A fitted model's guesses

Calculations on GaSbTe₂(0001) in #166 with ML-r²SCAN+rVV10 yield a surface energy per unit area of 0.31 J/m2.
With an ML model of a dielectric-dependent hybrid+SOC, we obtain for La0.5Bi0.5Ga0.75Sc0.25O3/KTa0.5Nb0.5O3 on SrTiO3(001) (remark: this method failed a lab check) a CBO (KTa₀.₅Nb₀.₅O₃ − La₀.₅Bi₀.₅Ga₀.₇₅Sc₀.₂₅O₃) of -1.55 eV.